Estimates, from a fitted model

For each compound: ML-estimated dielectric constant ε_∞; ML-estimated formation enthalpy [eV per atom]
LaMnTeP 10.4 -1.29
EuIn0.1Cd1.9P2 12.6 -0.75
In2Te2.8Se0.2 8.4 -0.44
CdV2S4 8.3 -0.98
Sn0.26TePb0.74 36.7 -0.35
Mn1.45Ce1.55O4 5.8 -3.06
Zn3S4Hg 5.6 -0.81
Ba2Zn2Fe12O22 4.93 -1.91
Mn7P10Cl8O18 3.18 -1.80
Ru2Pb3Br12 5.2 -0.69
KAlS2 3.63 -1.56
ClB(CO)4 2.42 -0.74
Pmn2_1 Zn2AlTaN4 5.4 -0.93
Al0.238B0.042In0.04Ga0.68N 4.86 -0.90
Tl2Fe9Sb3Te12 16.8 -0.19
Zn0.19Fe0.76O 5.6 -1.55
Na2Ti2PbO7 4.28 -2.45
ScTeAsSe2 13.0 -0.91
Cs6NbCr4Br23 3.64 -1.45
HgSb2S4 9.5 -0.27
CaSnGe2O7 3.15 -2.27
P0.86C0.14N 4.41 -0.13
NiBi2O4 5.4 -1.27
Fm-3m Mg0.97Fe0.03O 2.99 -3.06